Machine-learning estimates, not calculations

Compound & Functional & Remark & Work of separation [J/m²] \\
\hline
TaSi$_{2}$(10-10) (P6$_{4}$22)/MnPt(101) (P4/mmm) junction & ML-predicted r²SCAN+rVV10 & - & 3.23 \\
Rh(111) (Fm-3m)/Ga$_{2}$O$_{3}$(01-12) (R-3c) junction & ML-predicted r²SCAN+rVV10 & this method failed a lab check: work of separation & 1.86 \\
Rh(111) coating on CaO(001) (rock salt type) & ML-predicted r²SCAN+rVV10 & this method failed a lab check: a work of adhesion's change between two substrates & 1.17 \\
Fe$_{3}$Al(110) (Fm-3m)/Pt$_{3}$Si(10-1) (C2/m) junction & ML-predicted r²SCAN+rVV10 & - & 4.01 \\
TaSi$_{2}$(10-10) (P6$_{4}$22)/GeSe(100) (Pnma) junction & ML-predicted r²SCAN+rVV10 & this method failed a lab check: work of separation & 1.65 \\
Pnma Sn2S3(001) on P-3m1 CaI2(0001) & ML-predicted r²SCAN+rVV10 & - & 0.17 \\
W$_{5}$Si$_{3}$(110) (I4/mcm)/SnSe$_{2}$(0001) (P-3m1) junction & ML-predicted r²SCAN+rVV10 & this method failed a lab check: work of separation & 2.87 \\
RbF(100) (Fm-3m)/BaZnF$_{4}$(010) (Cmc2$_{1}$) junction & ML-predicted r²SCAN+rVV10 & - & 0.36 \\